formula & space group & theory & remark & result \\
\hline
hafnium nitride (100) (Fm-3m)/scandium monotelluride (10-11) (P6$_{3}$/mmc) junction & - & ML-r²SCAN+rVV10 & this method failed a lab check & work of separation 1.69 J/m² \\
rhombohedral HgBe$_{2}$Te$_{3}$ & R-3, #148 & ML-r2SCAN meta-GGA & without LO-TO splitting & top optical phonon 488 cm-1 \\